ML-r2SCAN+rVV10 gives the (110) surface of AlS2 (P4/nmm) a workfunction of 5.52 eV.